zirconium tin oxide ZrSn7O16 (space group #71), Sn_Zr–Zr_Sn double antisite, charge: 0
functional: ML-r2SCAN
defect formation energy E_form of a closely spaced antisite pair: -0.2 eV